Neural-network predictions for materials that may not exist.

Task: estimate the ML-r2SCAN meta-GGA result for GaTiTaO$_x$N$_y$ glass (Ga:Ti:Ta = 81:14:5, O:N = 77:23) (remark: a learned potential made the glass).
Answer: energy of formation -2.0 eV per atom

Task: estimate the ML-r²SCAN+rVV10 result for Si$_{0.53}$Mg$_{0.27}$Y$_{0.2}$O$_{1.63}$ glass (remark: a learned potential made the glass).
Answer: E-modulus 93 GPa

Task: estimate the ML-r2SCAN meta-GGA result for La$_3$Al$_2$ (Immm, no. 71).
Answer: predicted energy band gap 0.0 eV

Q: What does ML-r²SCAN+rVV10 give for Al$_5$Ge$_4$C$_4$N$_5$ (Cmc2$_1$, no. 36)?
A: The shear modulus is 137 GPa.

Task: estimate the ML-r2SCAN meta-GGA result for Pt$_5$TaAlHfO(212) (Pmn2$_1$, no. 31).
Answer: specific surface energy 1.7 J/m^2

Task: estimate the ML-r2SCAN meta-GGA result for Mg$_2$PtGe (P6$_3$/mmc, no. 194).
Answer: Drude plasma frequency 4.6 eV

Task: estimate the ML-r²SCAN+rVV10 with HSE06 band edges result for the PtTe/single-layer ZrSe$_2$ contact (remark: this method failed a lab check).
Answer: φ$_{Bn}$ 0.2 eV

Q: What does ML-r2SCAN meta-GGA give for Ta$_{0.53}$Ge$_{0.25}$Zr$_{0.12}$Nb$_{0.1}$O$_{2.315}$ glass (remark: a learned potential made the glass)?
A: The static dielectric constant is 15.

Q: What does ML-r2SCAN meta-GGA give for NiZn on CdSe(10-10)?
A: The areal energy density of the interface is 0.8 J/m^2.

Task: estimate the ML-r²SCAN+rVV10 result for Ca2Gd3SbMo3O18 (P1).
Answer: average electron effective mass 7 m₀

Task: estimate the ML-r2SCAN meta-GGA result for K$_3$B$_6$O$_{10}$Br (R3m, no. 160).
Answer: static dielectric constant κ 5.6

Task: estimate the ML-r²SCAN+rVV10 result for Pt$_3$Se$_2$(100) (P2$_1$/m, no. 11).
Answer: work function φ 5.3 eV

Task: estimate the ML-r²SCAN+U result for GaCaF$_5$ (C2/c, no. 15).
Answer: average electron effective mass 0.6 m₀

Task: estimate the ML-r2SCAN meta-GGA result for Hf$_{0.51}$La$_{0.25}$Ti$_{0.24}$O$_{1.875}$ glass (remark: a learned potential made the glass).
Answer: static dielectric constant 22

Q: What does ML-r²SCAN+rVV10 give for GaGePSe (P63mc)?
A: The shear modulus is 24 GPa.

Task: estimate the ML-r2SCAN meta-GGA result for a LaSe contact to InP (110).
Answer: areal energy density of the interface 0.3 J/m^2

Q: What does ML-r2SCAN meta-GGA give for Y$_2$Si (C2/m, no. 12)?
A: The Drude plasma frequency is 1.7 eV.

Task: estimate the ML-r²SCAN+rVV10 result for SnMoO$_4$F$_2$ (P2$_1$/m, no. 11).
Answer: bulk elastic modulus 54 GPa

Task: estimate the ML-r²SCAN+D4 result for the (001) surface of FeNbSe4 (P2/m).
Answer: work function φ 5.4 eV

Task: estimate the ML-r²SCAN+rVV10 result for a cubic Li$_2$Se (111)/monoclinic HgCdO$_2$ (11$\bar{1}$) junction (remark: this method failed a lab check).
Answer: interfacial work of separation 0.7 J/m^2

Task: estimate the ML-r²SCAN+rVV10 result for Ti$_6$Rh$_5$Os (Immm, no. 71).
Answer: bulk elastic modulus 221 GPa

Task: estimate the ML-r²SCAN+rVV10 result for bilayer BiHTe (remark: this method failed a lab check).
Answer: work of adhesion 0.30 J/m^2

Q: What does ML-r²SCAN+U+rVV10 give for Rb2LiTiBr6 (rubidium lithium titanium bromide) (C2/m)?
A: The m$_h$ is 7 m₀.

Task: estimate the ML-r2SCAN meta-GGA result for Ag3P2AuSe6 (P21).
Answer: m$_h$ 1.0 m₀

Task: estimate the ML-r²SCAN+rVV10 result for ordered CaZr$_{0.5}$Ti$_{0.5}$O$_3$(10$\bar{2}$) (P2$_1$/c, no. 14).
Answer: valence band maximum below the vacuum level 5.7 eV

Task: estimate the ML-r²SCANh result for Cs$_2$ScPu$_3$O$_{12}$ (R$\bar{3}$m, no. 166).
Answer: E$_{form}$ -2.7 eV per atom

Q: What does ML-r2SCAN meta-GGA give for stannite-type CuZn$_2$GaS$_4$?
A: The shear modulus is 37 GPa.

Q: What does ML-HSE06 with spin–orbit coupling give for the GaAs$_{1-x}$P$_x$ (x = 0.0625)/GaAs$_{1-x}$P$_x$ (x = 0.3125) heterojunction on In$_{0.25}$Ga$_{0.75}$As(001) (remark: this method failed a lab check)?
A: The E$_v$(GaAs$_{0.9375}$P$_{0.0625}$) - E$_v$(GaAs$_{0.6875}$P$_{0.3125}$) is 0.0 eV.

Q: What does ML-r²SCAN with HSE06 band edges give for a Cr$_3$Ga contact to AlAs (110) (remark: this method failed a lab check)?
A: The φ$_{Bn}$ is 0.7 eV.

Q: What does ML-r2SCAN meta-GGA give for Sc$_2$MgIr$_3$Si$_4$ (P$\bar{4}$m2, no. 115)?
A: The bulk elastic modulus is 161 GPa.

Q: What does ML-r²SCAN+rVV10 give for GdBiO2Br2 (P4mm)?
A: The predicted energy band gap is 2.8 eV.

Q: What does ML-r²SCAN+rVV10 with HSE06 band edges give for the MoSi$_2$ (110)/single-layer PdSe$_2$ contact (remark: this method failed a lab check)?
A: The φ$_{Bn}$ is 0.8 eV.